formula	space group	method	remark	result
Sr4PdSn	No. 15	ML-DFT (r2SCAN)	-	plasma frequency 1.86 eV
cubic CoAl(110)/A15 W(110) stack	-	ML-r²SCAN+rVV10	this method failed a lab check	work of separation 4.71 J/m²
ErSi2BiB	No. 123	ML-DFT (r2SCAN)	-	bulk modulus 88 GPa
Sc2Hf2O7	No. 227	ML-hybrid DFT (HSE06)	-	predicted band gap 4.03 eV